Al0.9375Ga0.0625As0.125P0.875/Al0.9375Ga0.0625As on GaAs(001) | ML-HSE06+SOC (remark: this method failed a lab check) | ΔEc (Al0.9375Ga0.0625As relative to Al0.9375Ga0.0625As0.125P0.875) 0.40 eV
Al0.6875Ga0.3125As0.6875P0.3125/In0.25Al0.0625Ga0.6875As on GaAs0.5Sb0.5(110) | ML-HSE06+SOC (remark: this method failed a lab check) | ΔEc (In0.25Al0.0625Ga0.6875As relative to Al0.6875Ga0.3125As0.6875P0.3125) -0.53 eV
In0.25Ga0.75As/AlAs heterojunction, pseudomorphic on In0.25Al0.75As(001) | ML-HSE06+SOC (remark: this method failed a lab check) | ΔEc (AlAs relative to In0.25Ga0.75As) 0.45 eV
Ge/Al0.3125Ga0.6875As heterojunction, pseudomorphic on InP(001) | ML-HSE06+SOC (remark: this method failed a lab check) | ΔEc (Al0.3125Ga0.6875As relative to Ge) 0.33 eV
Zn0.0625Mg0.9375S0.625Se0.125Te0.25/AlAs0.5625Sb0.4375 on InP(001) | ML-HSE06+SOC (remark: this method failed a lab check) | ΔEc (AlAs0.5625Sb0.4375 relative to Zn0.0625Mg0.9375S0.625Se0.125Te0.25) 0.01 eV
GaSb/In0.1875Al0.8125As heterojunction, pseudomorphic on InP(001) | ML-HSE06+SOC (remark: this method failed a lab check) | ΔEc (In0.1875Al0.8125As relative to GaSb) -0.15 eV
InAs/In0.625Al0.375P heterojunction, pseudomorphic on GaAs(110) | ML-HSE06+SOC (remark: this method failed a lab check) | ΔEc (In0.625Al0.375P relative to InAs) 0.80 eV
InAs/GaAs on ZnSe(001) | ML-HSE06+SOC (remark: this method failed a lab check) | ΔEc (GaAs relative to InAs) 0.61 eV
In0.5Ga0.5As/Zn0.375Cd0.625Se0.9375Te0.0625 on InP(001) | ML-HSE06+SOC (remark: this method failed a lab check) | ΔEc (Zn0.375Cd0.625Se0.9375Te0.0625 relative to In0.5Ga0.5As) 0.17 eV
Hg0.625Mg0.375Se/In0.125Al0.4375Ga0.4375Sb heterojunction, pseudomorphic on InP0.5625Sb0.4375(110) | ML-HSE06+SOC (remark: this method failed a lab check) | ΔEc (In0.125Al0.4375Ga0.4375Sb relative to Hg0.625Mg0.375Se) 1.30 eV
GaAs/In0.625Al0.125Ga0.25P heterojunction, pseudomorphic on AlP(001) | ML-HSE06+SOC (remark: this method failed a lab check) | ΔEc (In0.625Al0.125Ga0.25P relative to GaAs) -0.11 eV
Al0.625Ga0.375As/ZnS0.25Se0.75 heterojunction, pseudomorphic on GaAs(001) | ML-HSE06+SOC (remark: this method failed a lab check) | ΔEc (ZnS0.25Se0.75 relative to Al0.625Ga0.375As) -0.29 eV
GaAs0.5P0.5/Al0.875Ga0.125As heterojunction, pseudomorphic on GaAs(001) | ML-HSE06+SOC (remark: this method failed a lab check) | ΔEc (Al0.875Ga0.125As relative to GaAs0.5P0.5) -0.11 eV
In0.6875Al0.3125As0.8125P0.1875/AlAs0.8125Sb0.1875 heterojunction, pseudomorphic on InP(001) | ML-HSE06+SOC (remark: this method failed a lab check) | ΔEc (AlAs0.8125Sb0.1875 relative to In0.6875Al0.3125As0.8125P0.1875) 0.34 eV
Al0.0625Ga0.9375As0.4375Sb0.5625/GaAs0.3125Sb0.6875 heterojunction, pseudomorphic on GaP0.3125Sb0.6875(110) | ML-HSE06+SOC (remark: this method failed a lab check) | ΔEc (GaAs0.3125Sb0.6875 relative to Al0.0625Ga0.9375As0.4375Sb0.5625) 0.06 eV
AlAs0.0625P0.1875Sb0.75/GaAs0.1875Sb0.8125 heterojunction, pseudomorphic on GaSb(110) | ML-HSE06+SOC (remark: this method failed a lab check) | ΔEc (GaAs0.1875Sb0.8125 relative to AlAs0.0625P0.1875Sb0.75) -0.56 eV